Surrogate-model predictions

We ran ML-estimated r2SCAN+rVV10 on Li(110) on a TiC(001) substrate (remark: this method has passed no lab check, and failed one on pairs that react) and found that its ideal work of separation is 1.78 J m-2. When cubic CoSi(111) covered by L12 TmIn3(100) is calculated with ML-estimated r2SCAN+rVV10, the ideal work of separation is 3.08 J m-2. When Os(0001) on a NiSi2(111) substrate is calculated with ML-estimated r2SCAN+rVV10 (remark: this method has passed no lab check, and failed one on pairs that react), the ideal work of separation is 4.16 J m-2. When tetragonal Ta5Ge3(110) covered by pyrite-type PdAs2(110) is calculated with ML-estimated r2SCAN+rVV10, the ideal work of separation is 3 J m-2. When cubic ScPtSb(100) covered by cubic YP(100) is calculated with ML-estimated r2SCAN+rVV10 (remark: this method failed a lab check: work of separation), the ideal work of separation is 1.33 J m-2. We ran ML-estimated r2SCAN+rVV10 on Pmmn Cu3Al(100) on P42/mnm ZnF2(100) (remark: this method failed a lab check: work of separation) and found that its ideal work of separation is 1.1 J m-2. When B1 NaI(100) covered by cubic ErSb(100) is calculated with ML-estimated r2SCAN+rVV10 (remark: this method failed a lab check: work of separation), the ideal work of separation is 0.69 J m-2. When cubic Fe(100) covered by hexagonal La(0001) is calculated with ML-estimated r2SCAN+rVV10, the ideal work of separation is 2.91 J m-2. When cubic CdF2(110) covered by tetragonal CoPt(100) is calculated with ML-estimated r2SCAN+rVV10 (remark: this method failed a lab check: work of separation), the ideal work of separation is 1.74 J m-2. When hexagonal CdS(0001)B covered by cubic CdSe(111)A is calculated with ML-estimated r2SCAN+rVV10, the ideal work of separation is 1.3 J m-2. When Ga(010) on Si-ended Mo3Si(110) (A15 structure) is calculated with ML-estimated r2SCAN+rVV10 (remark: this method has passed no lab check, and failed one on pairs that react), the ideal work of separation is 2.02 J m-2. We ran ML-estimated r2SCAN+rVV10 on orthorhombic CaH2(100) covered by face-centered cubic Ag(111) (remark: this method failed a lab check: work of separation) and found that its ideal work of separation is 1.02 J m-2.